Machine-learning estimates, not calculations

Compound & Functional & Remark & Work of separation W$_{sep}$ [J/m2] \\
\hline
P6$_{3}$/mmc AlTi$_{4}$N$_{3}$ (0001) grown on I4/mmm NbGa$_{3}$ (001) & surrogate r2SCAN+rVV10 & - & 4.47 \\
Fm$\bar{3}$m Pt (100) grown on Cmce Bi$_{2}$TeO$_{6}$ (010) & surrogate r2SCAN+rVV10 & this method failed a lab check: work of separation & 1.78 \\
P6$_{3}$/mmc LiNbO$_{2}$ (0001) grown on Pnna BiNbO$_{4}$ (010) & surrogate r2SCAN+rVV10 & - & 1.57 \\
P-62m CaP(10-10) on I4/mmm Sr2TiO4(001) & surrogate r2SCAN+rVV10 & - & 0.89 \\
TiSi (110)/Pb (001) interface & surrogate r2SCAN+rVV10 & this method has passed no lab check, and failed one on pairs that react & 1.18 \\
P6$_{3}$/m Nb$_{3}$Se$_{4}$ (10$\bar{1}$0) grown on P4mm BaTiO$_{3}$ (110) & surrogate r2SCAN+rVV10 & this method failed a lab check: work of separation & 1.26 \\
Fm$\bar{3}$m Rh (100) grown on P6/mmm NbAu$_{2}$ (10$\bar{1}$1) & surrogate r2SCAN+rVV10 & - & 4.6 \\
Fm$\bar{3}$m Pt (111) grown on Fm$\bar{3}$m Rb$_{2}$SnCl$_{6}$ (110) & surrogate r2SCAN+rVV10 & this method failed a lab check: work of separation & 0.49 \\
Cmcm TiSi$_{2}$ (001) grown on Fm$\bar{3}$m Co$_{2}$FeAl (111) & surrogate r2SCAN+rVV10 & - & 4.26 \\
Ama2 Sr$_{2}$SnS$_{4}$ (100) grown on P2/c ScTaO$_{4}$ (110) & surrogate r2SCAN+rVV10 & - & 0.84 \\
R$\bar{3}$m CsICl$_{2}$ (11$\bar{2}$0) grown on Immm Sr$_{2}$PdO$_{3}$ (001) & surrogate r2SCAN+rVV10 & - & 0.43 \\
Fm$\bar{3}$m TiN (100) grown on Cmcm NiB (111) & surrogate r2SCAN+rVV10 & - & 1.8 \\